Estimated by a model fitted to DFT

Q: What does ML-predicted r2SCAN+rVV10 give for P-3m1 Ag2F(10-10) on Cmc21 Sr2Nb2O7(010) (remark: this method failed a lab check: work of separation)?
A: The work of separation is 0.92 J/m².

Task: estimate the ML-predicted r2SCAN+rVV10 result for bct In(101) on top of body-centered cubic Mo(111).
Answer: work of separation 3.06 J/m²